Surrogate-model predictions

Formula	Case	Theory	Energy gain upon Ca_Zn(0) + Ge_Zn(+1) → Ca_Zn–Ge_Zn(+1) [eV]
wurtzite ZnO	calcium replacing a zinc atom next to germanium on the zinc site	ML-predicted HSE06	0.1